Estimates for ideal, clean interfaces

Q: What does estimated r2SCAN+rVV10 give for the YSe(100)/B₁₃C₂(0001) interface?
A: The W_sep is 2.22 J/m².

Q: What does estimated r2SCAN+rVV10 give for the Sc₅Ge₃(101̄0)/Sc₅Si₃(101̄0) interface?
A: The W_sep is 3.67 J/m².

Q: What does estimated r2SCAN+rVV10 give for the fcc Co(111)/BaNbO₃(100) interface?
A: The W_sep is 2.43 J/m².

Q: What does estimated r2SCAN+rVV10 give for the Pt₂Si(101)/LiTl(110) interface?
A: The W_sep is 2.3 J/m².

Q: What does estimated r2SCAN+rVV10 give for the K₃AuO(110)/Cu₂CdGeTe₄(110) interface?
A: The W_sep is 0.77 J/m².

Q: What does estimated r2SCAN+rVV10 give for the WSi₂(001)/Cu₃PSe₄(010) interface (remark: this method failed a lab check: work of separation)?
A: The W_sep is 1.4 J/m².

Q: What does estimated r2SCAN+rVV10 give for the YH₂(111)/Cu₂SnTe₃(101) interface?
A: The W_sep is 1.16 J/m².

Task: estimate the estimated r2SCAN+rVV10 result for the Th(100)/FeSi(100) interface (remark: this method failed a lab check: work of separation).
Answer: W_sep 3.77 J/m²

Q: What does estimated r2SCAN+rVV10 give for the CaSb₂O₆(101̄2)/LiI(111) interface?
A: The W_sep is 0.76 J/m².

Task: estimate the estimated r2SCAN+rVV10 result for the Ag₃Sn(100)/MgPd(111) interface.
Answer: W_sep 2.32 J/m²

Task: estimate the estimated r2SCAN+rVV10 result for I4/mmm Pt2Si(112) on I41/a SrWO4(001) (remark: this method failed a lab check: work of separation).
Answer: W_sep 0.49 J/m²

Q: What does estimated r2SCAN+rVV10 give for W(110) on top of Ta-terminated Ta₂B(001) (CuAl2 type) (remark: this method has passed no lab check, and failed one on pairs that react)?
A: The W_sep is 5.88 J/m².

Q: What does estimated r2SCAN+rVV10 give for the CoSi₂(110)/LaOS(201) interface (remark: this method failed a lab check: work of separation)?
A: The W_sep is 1.31 J/m².

Task: estimate the estimated r2SCAN+rVV10 result for the Ti₃AlC₂(0001)/Ti₅Se₄(110) interface.
Answer: W_sep 2.43 J/m²

Q: What does estimated r2SCAN+rVV10 give for the ZrTe₃(001)/Th₂N₂Te(103) interface (remark: this method failed a lab check: work of separation)?
A: The W_sep is 0.56 J/m².

Task: estimate the estimated r2SCAN+rVV10 result for Im-3m Mo(100) on Fm-3m Cu(110).
Answer: W_sep 3.93 J/m²

Q: What does estimated r2SCAN+rVV10 give for Y(0001) on top of Sc₂O₃(110) (bixbyite type) (remark: this method failed a lab check: a work of adhesion's change between two substrates)?
A: The W_sep is 1.68 J/m².

Task: estimate the estimated r2SCAN+rVV10 result for the Ir(110)/TaRu(101) interface.
Answer: W_sep 5.92 J/m²

Task: estimate the estimated r2SCAN+rVV10 result for Im-3m Nb(110) on P6/mmm YB2(10-11).
Answer: W_sep 3.54 J/m²

Q: What does estimated r2SCAN+rVV10 give for Cu(111) on B-ended W2B(001) (CuAl2 structure) (remark: this method has passed no lab check, and failed one on pairs that react)?
A: The W_sep is 3.47 J/m².

Q: What does estimated r2SCAN+rVV10 give for the V₂B₃(010)/PtAs₂(110) interface (remark: this method failed a lab check: work of separation)?
A: The W_sep is 3.53 J/m².

Q: What does estimated r2SCAN+rVV10 give for Fe(110) on top of TaC(110) (rock salt type) (remark: this method has passed no lab check, and failed one on pairs that react)?
A: The W_sep is 4.74 J/m².

Q: What does estimated r2SCAN+rVV10 give for the PrPt₂(100)/YI₃(0001) interface (remark: this method failed a lab check: work of separation)?
A: The W_sep is 0.63 J/m².

Q: What does estimated r2SCAN+rVV10 give for the CoSn(0001)/AgI(111)B interface (remark: this method failed a lab check: work of separation)?
A: The W_sep is 1.26 J/m².